Formula & Space group & Functional & Result \\
\hline
CoMoO3(DyO3)·H2O & P-1 & ML-hybrid DFT (HSE06) & high-frequency dielectric constant 3.64 \\
RaSi$_{2}$B$_{2}$O$_{8}$ & P$\bar{1}$, No. 2 & ML-DFT (r2SCAN) & high-frequency dielectric constant 2.92 \\
Li2MgF4 & Fd-3m & ML-DFT (r2SCAN) & high-frequency dielectric constant 1.91 \\
Tl$_{3}$CaMgTa$_{3}$O$_{14}$ & R$\bar{3}$m, No. 166 & ML-DFT (r2SCAN) & optical dielectric constant calculated with r2SCAN 5.67 \\